{"formula": "PdYZn", "sg": "P6₃/mmc", "case": "paired Pd-on-Zn and Zn-on-Pd antisites, charge: 0", "xc": "ML-r2SCAN meta-GGA", "energy required to interchange two atoms on nearby lattice sites [eV]": 0.52}
{"formula": "Y6Mg23Sb", "sg": "Fm-3m", "case": "Y and Mg on each other's sites, charge: 0", "xc": "ML-r2SCAN meta-GGA", "energy required to interchange two atoms on nearby lattice sites [eV]": 1.39}